Predictions of a model fitted to DFT:

Si(111) on a GdAlO₃(100) substrate
functional: ML-r2SCAN+rVV10 with HSE06 band edges
remark: 4f levels left out
valence band offset Ev(film) − Ev(substrate): 4.26 eV

cubic C(100) on an AgAuF₄(100) substrate
functional: ML-r2SCAN+rVV10 with HSE06 band edges
valence band offset Ev(film) − Ev(substrate): -0.04 eV

PbS(110) on a Bi₂MgO₆(110) substrate
functional: ML-r2SCAN+rVV10 with HSE06 band edges
valence band offset Ev(film) − Ev(substrate): 1.94 eV

Al₅C₃N(0001) on a monoclinic Al₂O₃(100) substrate
functional: ML-r2SCAN+rVV10 with HSE06 band edges
valence band offset Ev(film) − Ev(substrate): 3.12 eV

BaHfN₂(001) on a ZnSnAs₂(110) substrate
functional: ML-r2SCAN+rVV10 with HSE06 band edges
valence band offset Ev(film) − Ev(substrate): 0.13 eV

rhombohedral CuAlO₂(011̄2) on a hexagonal Si₃N₄(101̄0) substrate
functional: ML-r2SCAN+rVV10 with HSE06 band edges
valence band offset Ev(film) − Ev(substrate): 0.40 eV

PbTe(100) on a Bi₂S₃(100) substrate
functional: ML-r2SCAN+rVV10 with HSE06 band edges
valence band offset Ev(film) − Ev(substrate): 1.44 eV

P63/mmc Sc2O2S(0001) on P63mc InN(0001)A
functional: ML-r2SCAN+rVV10 with HSE06 band edges
valence band offset Ev(film) − Ev(substrate): -0.13 eV

MgGeP₂(001) on a Zr₃GeO₈(001) substrate
functional: ML-r2SCAN+rVV10 with HSE06 band edges
valence band offset Ev(film) − Ev(substrate): 3.44 eV

SrNb₂O₆(010) on a tetragonal BaTiO₃(110) substrate
functional: ML-r2SCAN+rVV10 with HSE06 band edges
valence band offset Ev(film) − Ev(substrate): -0.67 eV

Li₂AgSb(110) on an InN(101̄0) substrate
functional: ML-r2SCAN+rVV10 with HSE06 band edges
valence band offset Ev(film) − Ev(substrate): 1.75 eV

HfS₂(0001) on an AlP(100) substrate
functional: ML-r2SCAN+rVV10 with HSE06 band edges
valence band offset Ev(film) − Ev(substrate): -0.91 eV

Bi₂Se₃(0001) on a Ca₂Sn(101) substrate
functional: ML-r2SCAN+rVV10 with HSE06 band edges
valence band offset Ev(film) − Ev(substrate): -1.02 eV

C2/m BiSe2(100) on P3121 Te(10-10)
functional: ML-r2SCAN+rVV10 with HSE06 band edges
valence band offset Ev(film) − Ev(substrate): -0.62 eV

SrCaSi(100) on an AlInAs₂(100) [zincblende (110)] substrate
functional: ML-r2SCAN+rVV10 with HSE06 band edges
valence band offset Ev(film) − Ev(substrate): 0.49 eV

MnTe(112̄0) on a ZnAl₂S₄(111) substrate
functional: ML-r2SCAN+rVV10 with HSE06 band edges
valence band offset Ev(film) − Ev(substrate): 1.59 eV

Fm-3m Na2S(111) on P3121 BiPO4(0001)
functional: ML-r2SCAN+rVV10 with HSE06 band edges
valence band offset Ev(film) − Ev(substrate): 1.31 eV

Cmm2 V2MoO8(010) on P4/mmm K2PdCl4(111)
functional: ML-r2SCAN+rVV10 with HSE06 band edges
valence band offset Ev(film) − Ev(substrate): -0.65 eV

AlP(110) on a hexagonal MoTe₂(0001) substrate
functional: ML-r2SCAN+rVV10 with HSE06 band edges
valence band offset Ev(film) − Ev(substrate): -1.02 eV

Ar(110) on a KO(110) substrate
functional: ML-r2SCAN+rVV10 with HSE06 band edges
valence band offset Ev(film) − Ev(substrate): -6.75 eV

MgH₂(100) on a CuPN₂(101) substrate
functional: ML-r2SCAN+rVV10 with HSE06 band edges
valence band offset Ev(film) − Ev(substrate): -1.04 eV

TiO₂(110) (P4₂/mnm) on a Pr₂O₂Se(011̄1) substrate
functional: ML-r2SCAN+rVV10 with HSE06 band edges
remark: 4f levels left out
valence band offset Ev(film) − Ev(substrate): -2.29 eV

AlGaAs₂(001) [zincblende (100)] on a Te(101̄0) substrate
functional: ML-r2SCAN+rVV10 with HSE06 band edges
valence band offset Ev(film) − Ev(substrate): -0.38 eV

R3m InSe(0001) on P-3m1 SrMg2Bi2(0001)
functional: ML-r2SCAN+rVV10 with HSE06 band edges
valence band offset Ev(film) − Ev(substrate): -1.92 eV

R-3c Al2O3(0001) on Pnma GdGaO3(110)
functional: ML-r2SCAN+rVV10 with HSE06 band edges
remark: 4f levels left out
valence band offset Ev(film) − Ev(substrate): 0.02 eV

MoSe₂(0001) on a GdTaO₄(010) substrate
functional: ML-r2SCAN+rVV10 with HSE06 band edges
remark: 4f levels left out
valence band offset Ev(film) − Ev(substrate): 3.07 eV

P42/mnm SnO2(100) on Fm-3m ZrO2(111), fit 2
functional: ML-r2SCAN+rVV10 with HSE06 band edges
valence band offset Ev(film) − Ev(substrate): -0.40 eV

Cs₂PbCl₆(111) on a NaHoS₂(0001) substrate, coincidence cell 3
functional: ML-r2SCAN+rVV10 with HSE06 band edges
remark: 4f levels left out
valence band offset Ev(film) − Ev(substrate): -1.91 eV

YCuS₂(100) on a MgO(100) substrate
functional: ML-r2SCAN+rVV10 with HSE06 band edges
valence band offset Ev(film) − Ev(substrate): 1.09 eV

Fm-3m SrO(100) on I41/amd YPO4(100)
functional: ML-r2SCAN+rVV10 with HSE06 band edges
valence band offset Ev(film) − Ev(substrate): 2.04 eV

MgCl₂(0001) on a Si(110) substrate, coincidence cell 4
functional: ML-r2SCAN+rVV10 with HSE06 band edges
valence band offset Ev(film) − Ev(substrate): -3.70 eV

R-3m Ba2PCl(10-14) on P-4m2 InGaAs2(100) [zincblende (110)]
functional: ML-r2SCAN+rVV10 with HSE06 band edges
valence band offset Ev(film) − Ev(substrate): -0.48 eV